Output of a DFT surrogate for real and hypothetical materials (not calculations).

ML-r2SCAN predicts that the (110) surface plane of Ga2VLi in Fm-3m has an electron work function of 3.82 eV.
ML-r2SCAN predicts that RhSn on Ga2AsSb(001) has an interface energy of 0.68 J m-2.